Surrogate-model predictions

[estimated HSE06] Si2N2O [Cmc21], one Te atom in place of a host O atom directly beside Hf on the Si sublattice: binding energy of the neutral pair = 0.58 eV
[ML-estimated HSE06] 4H-SiC, single Na interstitial adjacent to a single Ga atom replacing Si: binding energy of the 0 complex = 0.67 eV
[ML-estimated HSE06] quartz (SiO2) [P3221], Sr on Si's site next to interstitial Cu: charge-conserving binding energy for Sr_Si(-2) + Cu_i(-1) → Sr_Si–Cu_i(-3) = -0.21 eV
[ML-predicted HSE06] monoclinic ZrO2 [P21/c], single Zr vacancy with Co at an interstitial site as its nearest neighbour: binding energy (positive if they attract) (v_Zr(-1) + Co_i(+2) → v_Zr–Co_i(+1)) = 3.11 eV
[ML-predicted HSE06] beta-Si3N4, vacant N site as a nearest neighbour of a single Si vacancy: E_B (neutral) = 5.27 eV
[ML-predicted HSE06] β-Ga2O3, In_Ga-Te_O pair: binding energy of the +2 complex = 0.03 eV
[estimated HSE06] 2H-MoS2 [P63/mmc], Cl on S's site next to interstitial vanadium (V, which isn't a vacancy): binding energy of the complex (positive if bound) for Cl_S⁺ + vanadiumᵢ⁺ -> (Cl_S-vanadiumᵢ)²⁺ = 0.01 eV
[estimated HSE06] anatase TiO2, Na_i interstitial beside a Ga_O substitution: binding energy associated with Ga_O(+3) + Na_i(+1) → Ga_O–Na_i(+4) = -0.09 eV
[ML-predicted HSE06] diamond (C), interstitial N atom next to one Sn atom in place of a host C atom: pair binding energy (Sn_C(0) + N_i(+1) → Sn_C–N_i(+1)) = 1.13 eV
[surrogate HSE06] diamond-cubic Ge, O substituting for Ge and the Bi-on-Ge substitution on neighbouring sites: binding energy with the Fermi level at the valence band's top = 0.71 eV
[estimated HSE06] C-type Sc2O3, nearest-neighbor pair of F in place of one O atom and B replacing a Sc atom: binding energy (positive if they attract) (B_Sc(0) + F_O(+1) → B_Sc–F_O(+1)) = 0.73 eV
[ML-predicted HSE06] tetragonal SrTiO3, H_i-H_i complex: energy released by the reaction H_i(+1) + H_i(+1) → H_i–H_i(+2) = -0.05 eV
[ML-estimated HSE06] h-BN, nearest-neighbor pair of a V_N vacancy and I on the N site: Fermi-level-dependent binding energy at the valence band's top = -0.9 eV
[estimated HSE06] monoclinic HfO2, interstitial Li next to interstitial O: binding energy (positive if they attract) (Fermi level at mid-gap) = 0.98 eV
[ML-predicted HSE06] diamond cubic Si, nearest-neighbor pair of a Co atom at an interstitial site and substitutional Ag on the Si sublattice: binding energy (positive if they attract) (Ag_Si(-1) + Co_i(0) → Ag_Si–Co_i(-1)) = 1.39 eV
[ML-estimated HSE06] theta-Al2O3 [C2/m], C on O's site next to In on Al's site: charge-neutral pair binding energy = 0.18 eV
[ML-predicted HSE06] wurtzite AlN, nearest-neighbor pair of a Li interstitial and Y in place of one Al atom: energy gain upon Y_Al(0) + Li_i(+1) → Y_Al–Li_i(+1) = 0.22 eV
[surrogate HSE06] hafnon, HfSiO4, nearest-neighbor pair of N on the O site and a C_Si substitution: energy lowering upon pairing, C_Si(+1) + N_O(+2) → C_Si–N_O(+3) = 3.2 eV
[ML-predicted HSE06] cubic BAs [F-43m], As_B-O_As pair: binding energy of the neutral pair = 2.4 eV
[surrogate HSE06] rutile SnO2, zirconium on the tin site beside strontium replacing a tin atom: binding energy (positive if they attract) (Sr_Sn(-2) + Zr_Sn(0) → Sr_Sn–Zr_Sn(-2)) = 0.25 eV
[ML-HSE06] rock-salt MgO, F on O's site next to Y on Mg's site: equilibrium binding energy at mid-gap = -0.57 eV
[ML-estimated HSE06] c-In2O3, Ga on the In sublattice and the C_i defect on neighbouring sites: neutral-state association energy = 0.7 eV
[estimated HSE06] quartz-type GeO2, B on Ge's site next to interstitial Cu: binding energy (positive if they attract) (B_Ge(-1) + Cu_i(-1) → B_Ge–Cu_i(-2)) = 0.05 eV
[ML-HSE06] zinc-blende GaAs, Na in place of one Ga atom next to Ti in place of one Ga atom: defect-pair binding energy for Na_Ga(-2) + Ti_Ga(0) → Na_Ga–Ti_Ga(-2) = 0.11 eV
[ML-estimated HSE06] cubic CdTe, C_Te-N_i pair: binding energy (attraction positive) for C_Te(0) + N_i(+2) → C_Te–N_i(+2) = 1.85 eV
[estimated HSE06] zinc-blende InP [F-43m], Sn atom occupying an In site paired with a Li atom at an interstitial site: fixed-charge binding energy for Sn_In(+1) + Li_i(+1) + 2 e⁻ → Sn_In–Li_i(0) = -0.3 eV
[surrogate HSE06] wurtzite GaN, P replacing a Ga atom paired with a Cl interstitial: binding energy (positive if they attract) (P_Ga(+2) + Cl_i(-1) → P_Ga–Cl_i(+1)) = 1.49 eV
[surrogate HSE06] fluorite CaF2, nearest-neighbour configuration of O substituting for F and one S atom in place of a host F atom: binding energy with pair and constituents neutral = 1.79 eV